These calculated values have been blurred a little, so none is exact

We ran approximate HSE06 on the Sc_Al–Zr_Al center in 2H-AlN and found that its binding energy (positive if they attract) (Fermi level at the conduction band's bottom) is 0.7 eV.